the Au(111)/1L SnSe junction was studied in ML-r2SCAN+rVV10, where its ideal work of separation (unrelaxed) equals 0.89 J/m2. Within ML-r2SCAN+rVV10, the MoSi2(110)/1L BiOBr junction is found to have an ideal work of separation (unrelaxed) of 0.51 J/m2. the ZrSiS/1L WS2 junction was studied in ML-r2SCAN+rVV10, where its ideal work of separation (unrelaxed) equals 0.30 J/m2. the Ti(11-20)/1L PbI2 junction was studied in ML-r2SCAN+rVV10, where its ideal work of separation (unrelaxed) equals 3.18 J/m2.